Estimated by a model fitted to DFT

ML-HSE06 gives Ge atom at an interstitial site carrying total charge 0 in zinc-blende CdTe an activation energy for migration of 0.58 eV.
ML-predicted HSE06 predicts that B on Zn's site next to interstitial H in wurtzite ZnO has a charge-conserving binding energy for B_Zn(+1) + H_i(+1) + 2 e⁻ → B_Zn–H_i(0) of 0.08 eV.
ML-predicted HSE06 predicts that the 1NN complex of one H atom in an interstitial position with a single I atom replacing O in rock-salt MgO has a binding energy (positive if they attract) (I_O(+1) + H_i(+1) → I_O–H_i(+2)) of 0.05 eV.
ML-estimated HSE06 gives a Sr_C substitution next to interstitial N in 4H-SiC (P63mc) (remark: shallow levels aren't counted) a ε(-1/-2) above the valence band maximum of 2.77 eV.
ML-HSE06 predicts that a complex of carbon on the nitrogen site and hafnium on the gallium site in wurtzite GaN has a binding energy, neutral complex from neutral partners of 2.91 eV.
surrogate r2SCAN gives the +2 state of Co(i) in Y3Al5O12 (garnet) a migration barrier of 0.69 eV.
ML-predicted HSE06 gives the Be_i defect as a nearest neighbour of Be occupying one Al site in 2H-AlN (remark: shallow levels aren't counted) a transition level above valence band (+1/-1) of 4.71 eV.
ML-estimated HSE06 predicts that the Si_Al-Cu_i complex in α-Al2O3 (remark: shallow levels aren't counted) has a CBM-referenced depth of ε(0/-2) of 0.89 eV.
estimated HSE06 predicts that the first-neighbour pair formed by S substituting for O and the Y-on-In substitution in bixbyite In2O3 (Ia-3) has a pair binding energy for a Fermi level at mid-gap of 0.01 eV.
estimated HSE06 gives a nearest-neighbor pair of a Li_i interstitial and an extra, interstitial Cl atom in wurtzite BeO a binding energy (positive if they attract) (Cl_i(+1) + Li_i(+1) → Cl_i–Li_i(+2)) of -0.41 eV.
surrogate HSE06 predicts that one B atom in place of a host C atom and K at an interstitial site on neighbouring sites in diamond has a E_B (neutral) of 6.54 eV.
surrogate HSE06 gives a complex of Cl replacing an O atom and Si substituting for O in β-Ga2O3 (C2/m) a neutral binding energy of 1.12 eV.
estimated HSE06 gives a nearest-neighbor pair of magnesium at a lanthanum site and silver in place of one lanthanum atom in hexagonal La2O3 a fixed-charge binding energy (q = -3) of 0.02 eV.
ML-estimated r2SCAN predicts that interstitially diffusing Ag with charge +2 in HfSiO4 (zircon-type) has a migration barrier of 0.29 eV.
surrogate r2SCAN gives mobile interstitial Ni with charge +2 in BAs (F-43m) (zinc-blende) a migration enthalpy of 1.68 eV.
ML-predicted HSE06 predicts that the As_Si-F_Si pair in silicon (remark: shallow levels aren't counted) has a charge transition level (+1/0) below the conduction band minimum of 0.68 eV.